Machine-learning estimates for real and hypothetical materials (not calculations)

compound; space group; case; functional; IP [eV]
PbAl2S3; Pmma; (210) face, from the bulk band edges; ML-HSE06; 5.53
AcRuO3; Pnma; (010) face, from the bulk band edges; ML-r2SCAN; 4.39